| crystal | space group | case | functional | remark | result |
|---|---|---|---|---|---|
| amorphous HfO2-SiO2-Al2O3 (molar ratio 86.6:10.3:3.1) | - | - | ML-r²SCAN+rVV10 | a learned potential made the glass | formation energy relative to the pure elements -3.63 eV per atom |
| TiMg2O3 | Immm | - | ML-r²SCAN+U | without LO-TO splitting | highest Γ-point phonon frequency 560 1/cm |
| KGeScS3 | C2/c | - | ML-r²SCAN+rVV10 | - | estimated E_g 1.41 eV |
| Ga2CsRbO4 | Pbca | temperature: 300 | ML-r²SCAN+rVV10 | - | directionally averaged lattice thermal conductivity κ_l at room temperature for a monoisotopic composition (Peierls–Boltzmann equation, r2SCAN) 1.06 W m-1 K-1 |
| Ta2WOs | Fm-3m | (331) surface | ML-r2SCAN meta-GGA | - | r2SCAN-calculated oxygen adsorption energy ΔE_O -2.49 eV |
| AlRb3O3 | C2/m | - | ML-HSE06 hybrid DFT | - | estimated E_g 4.22 eV |
| amorphous Ge51Se37Te12 | - | - | ML-r²SCAN+rVV10 | a learned potential made the glass | formation energy relative to the pure elements -0.06 eV per atom |
| AuSn/AlN(0001) Schottky junction | - | - | ML-r²SCAN with HSE06 band edges | this method failed a lab check | electron Schottky barrier 2.34 eV |
| Y4Ba3O9(02-21) surface | R3 | - | ML-r2SCAN meta-GGA | - | surface energy σ 1.08 J/m2 |
| Mn2BaOSe2 | Cc | - | ML-r²SCANh | - | high-frequency dielectric constant 5.10 |
| Fd-3m Ca2Nb2O7(110) on Pnma YF3(010) | - | - | ML-r²SCAN+rVV10 | this method failed a lab check | ideal work of separation (W_sep) 0.68 J/m2 |
| V5Mg11O16(112) surface | P4/mmm | - | ML-r²SCAN+U | - | surface energy σ 1.70 J/m2 |
| Be2GeSiP4 | I-4 | Se atom occupying a P lattice site (Se_P) | ML-HSE06 hybrid DFT | further charges may be stable | E(0/-1) - E_VBM 1.85 eV |
| CsRbI2O6 | P1 | - | ML-r2SCAN meta-GGA | - | bulk elastic modulus 19.1 GPa |
| Ag(001) on top of NaCl(001) | - | - | ML-r²SCAN+rVV10 | this method failed a lab check | separation work 0.38 J/m2 |
| GaCa3P3 | Cmce | - | ML-r2SCAN meta-GGA | - | bulk elastic modulus 57 GPa |
| Ti4Ni2C | Fd-3m | - | ML-r2SCAN meta-GGA | without LO-TO splitting | highest Γ-point phonon frequency 612 1/cm |
| Te-doped Cu at 550 K | - | - | ML-r2SCAN meta-GGA | - | free energy change per solute atom on segregation from the bulk to grain boundaries -0.95 eV |
| Al5NbCa3Li3O12 | R3m | - | ML-HSE06 hybrid DFT | - | estimated E_g 1.52 eV |
| amorphous Si56Co18Al14Ta12 oxide | - | - | ML-r²SCAN+rVV10 | a learned potential made the glass | elastic modulus 70 GPa |
| 1L-MoSSe (Se side down) on an Ir(100) electrode | - | - | ML-r²SCAN+rVV10 with HSE06 band edges | this method failed a lab check | electron Schottky barrier 1.01 eV |
| H16C16S7N8O | P-1 | - | an ML model of an optimally tuned hybrid with spin-orbit coupling | - | estimated E_g 3.34 eV |
| Cu2CdGeS4 (copper cadmium germanium sulfide) | Pmn21 | Al atom occupying a Ge lattice site (Al_Ge), in the growth that favours it most | ML-r²SCAN with HSE06 band edges | further charges may be stable | defect formation energy E^f for a mid-gap Fermi level 0.29 eV |
| cubic Ir(100) on zircon-type HfSiO4(100) | - | - | ML-r²SCAN+rVV10 with HSE06 band edges | this method failed a lab check | electron Schottky barrier 3.19 eV |